Q: What does ML-r²SCAN+rVV10 give for monoclinic BaSr2In2Sb4 (space group C2/m, no. 12)?
A: The best-axis ρλ is 124 ×10⁻¹⁶ Ω m².

Q: What does ML-r2SCAN meta-GGA give for monoclinic Sc8Rh2Zn (space group Cm, no. 8)?
A: The best-axis ρλ is 29.1 ×10⁻¹⁶ Ω m².

Task: estimate the ML-r2SCAN meta-GGA result for trigonal Ca2BiCu3 (space group P-3m1, no. 164).
Answer: best-axis ρλ 25.5 ×10⁻¹⁶ Ω m²

Task: estimate the ML-r2SCAN meta-GGA result for YAgZn4 (space group P6/mmm).
Answer: best-axis ρλ 10.9 ×10⁻¹⁶ Ω m²